Machine-learning estimates, not calculations

{"formula": "CoGa₃(001) [P4₂/mnm] on AgScO₂(011̄2) [R3̄m]", "xc": "ML-predicted r2SCAN+rVV10", "remark": "this method failed a lab check: work of separation", "work of separation [J/m²]": 1.5}